Rough figures, taken from calculations and perturbed at random

approximate hybrid DFT (HSE06) run on low quartz (SiO₂), complex of Zr replacing Si and a Cu interstitial defect (Zr_Si–Cuᵢ) finished: binding energy (> 0 is attractive) for neutral defects = 0.11 eV